formula	space group	system	functional	remark	result
tetragonal SnNiBaGe2	I4mm	Ge and Ni on each other's sites, charge: 0	ML-r2SCAN	-	formation energy of a close antisite pair 1.1 eV
tetragonal Al4Zr(310) surface	I4/m	-	an ML model of the study of adsorption in HSE06 (starting from r2SCAN+rVV10's structures)	-	adsorption energy E_ads of S at the HSE06 level -2.2 eV
monoclinic AuRhPr2	P21/m	-	ML-r2SCAN	4f levels left out	estimated band-gap energy 0.0 eV
P4mm BaTiO3(110) on Pnma Ca2GeO4(100)	-	-	ML-r2SCAN+rVV10 with HSE06 band edges	-	VBO (BaTiO3 relative to Ca2GeO4) 0.4 eV
monoclinic La3Ac21Na7KS40	C2/m	-	ML-r2SCAN+rVV10	without LO-TO splitting	highest Γ-point phonon frequency 305 cm^-1
RbGaAl2Cl8	R-3	-	ML-r2SCAN+rVV10	-	effective hole mass 6 m0
tetragonal CdAs2	I4122	Co dopant on an As site	ML-r2SCAN+rVV10 with HSE06 band edges	further charges may be stable	(0/-1) charge transition level above the VBM 0.6 eV
monoclinic PdH2S4O14	P21/c	O_i diffusion, ion charge: -2, path: the easiest	ML-r2SCAN on a learned potential's paths	-	migration energy 0.7 eV
triclinic FePdF6	P-1	-	ML-r2SCAN	without LO-TO splitting	highest Γ-point phonon frequency 573 cm^-1
trigonal Al2Co4Fe3	P-3m1	-	ML-r2SCAN	-	estimated band-gap energy 0.0 eV
rhombohedral RbCsP2S6	R-3m	-	ML-r2SCAN	-	r2SCAN-calculated ε_inf 3.7
orthorhombic SnNi2Se4	Cmmm	-	ML-r2SCAN+rVV10	-	shear modulus μ 35 GPa